{"compound": "NiGe on an InGaP₂(001) substrate", "method": "ML-r2SCAN meta-GGA", "γ_int [J/m²]": 1.0}
{"compound": "FrCs₃Li₂Sb₂", "space_group": "P3m1", "method": "ML-r²SCAN+rVV10", "remark": "without LO-TO splitting", "ω_max(Γ) [cm⁻¹]": 370}